1. amorphous Al81P19 oxide: ML-r2SCAN+rVV10 (remark: a learned potential made the glass) per-atom formation energy -3.0 eV/atom
2. glassy SiO2–Al2O3 (71.8 mol% SiO2, 28.2 mol% Al2O3): ML-r2SCAN+rVV10 (remark: a learned potential made the glass) per-atom formation energy -3.0 eV/atom
3. glassy Si0.55Hf0.45O1.17N0.55: ML-r2SCAN+rVV10 (remark: a learned potential made the glass) per-atom formation energy -2.6 eV/atom
4. glassy Si0.52Al0.41B0.07O0.57N0.79: ML-r2SCAN+rVV10 (remark: a learned potential made the glass) per-atom formation energy -1.9 eV/atom
5. melt-quenched amorphous W42Ta21Co12B25 (at.%): ML-r²SCAN (remark: a learned potential made the glass) per-atom formation energy 0.0 eV/atom
6. amorphous Y50In50 oxide: ML-r2SCAN+rVV10 (remark: a learned potential made the glass) per-atom formation energy -2.8 eV/atom
7. amorphous Si36B22Ca21Y21 oxynitride with 20% N: ML-r2SCAN+rVV10 (remark: a learned potential made the glass) per-atom formation energy -2.8 eV/atom
8. glassy As7Sb6Te87 (at.%): ML-r2SCAN+rVV10 (remark: a learned potential made the glass) per-atom formation energy 0.1 eV/atom
9. glassy Zr10Si81P9 (at.%): ML-r²SCAN (remark: a learned potential made the glass) per-atom formation energy 0.1 eV/atom
10. amorphous Ni53Al47 oxide: ML-r2SCAN+rVV10 (remark: a learned potential made the glass) per-atom formation energy -2.5 eV/atom
11. glassy Ga2O3–TiO2–ZrO2 (28.2 mol% Ga2O3, 47.4 mol% TiO2, 24.4 mol% ZrO2): ML-r2SCAN+rVV10 (remark: a learned potential made the glass) per-atom formation energy -2.9 eV/atom
12. melt-quenched amorphous Ti53Cu30Ta17 (at.%): ML-r²SCAN (remark: a learned potential made the glass) per-atom formation energy 0.1 eV/atom
13. amorphous Ge21Si11Se44Te24: ML-r2SCAN+rVV10 (remark: a learned potential made the glass) per-atom formation energy -0.2 eV/atom
14. amorphous B68Zn26Ti6 oxide: ML-r2SCAN+rVV10 (remark: a learned potential made the glass) per-atom formation energy -2.4 eV/atom
15. glassy Ag7Se93 (at.%): ML-r2SCAN+rVV10 (remark: a learned potential made the glass) per-atom formation energy 0.1 eV/atom
16. glassy SnO2–In2O3–MgO (67.1 mol% SnO2, 19.8 mol% In2O3, 13.2 mol% MgO): ML-r2SCAN+rVV10 (remark: a learned potential made the glass) per-atom formation energy -1.9 eV/atom